Machine-learning estimates, not calculations

formula	symmetry	case	functional	migration barrier [eV]
ZnO	P63mc	La migration by the vacancy mechanism, wurtzite, on Zn's site, paired with a vacancy of Zn, charge -1	ML-estimated DFT-r2SCAN	1.77
Al2O3	R-3c	diffusion of O-site C via O vacancies, corundum, doubly positive	ML-estimated DFT-r2SCAN	2.69
WS2	P63/mmc	Si migration by the interstitial mechanism, bulk 2H, charge 0	ML-predicted DFT-r2SCAN	0.93
Si	Fd-3m	diffusion of Si-site Ta via Si vacancies, diamond-cubic, net charge 0	ML-predicted DFT-r2SCAN	2.3
GaSb	F-43m	P diffusing interstitially, zinc-blende, singly negative	ML-DFT-r2SCAN	0.84
BN	P63/mmc	K migration by the interstitial mechanism, hexagonal, charge +1	ML-predicted DFT-r2SCAN	0.31
SnO	P4/nmm	Co diffusing interstitially, tetragonal, singly positive	ML-estimated DFT-r2SCAN	0.72
LiTaO3	R3c	Ga migration by the interstitial mechanism, rhombohedral, charge +3	estimated DFT-r2SCAN	1.89
ZrN	Fm-3m	diffusion of N-site S via N vacancies, rock-salt	surrogate DFT-r2SCAN	3.89
CdTe	F-43m	diffusion of Cd-site Ta via Cd vacancies, zinc-blende, singly positive	surrogate DFT-r2SCAN	1.55
Y2O3	Ia-3	diffusion of O-site S via O vacancies, bixbyite, doubly positive	ML-estimated DFT-r2SCAN	1.63
Si2N2O	Cmc21	Cl migration by the vacancy mechanism, orthorhombic, on N's site, paired with a vacancy of N, charge -1	estimated DFT-HSE06	4.99
SiO2	P3_221	diffusion of O-site Te via O vacancies, α-quartz, net charge 0	estimated DFT-r2SCAN	4.43
ZnTe	F-43m	Hf migration by the interstitial mechanism, zinc-blende, charge +2	ML-estimated DFT-HSE06	1.59
ordered In0.5Ga0.5As	P-4m2	Si diffusing interstitially, ordered zinc-blende, doubly negative	surrogate DFT-HSE06	0.83
GaAs	F-43m	diffusion of As-site Br via As vacancies, zinc-blende, singly positive	estimated DFT-r2SCAN	2.55
In2O3	Ia-3	Sb migration by the vacancy mechanism, bixbyite, on In's site, paired with a vacancy of In, charge -3	surrogate DFT-HSE06	2.39
BeO	P63mc	Mo migration by the interstitial mechanism, wurtzite, charge +4	ML-predicted DFT-HSE06	2.41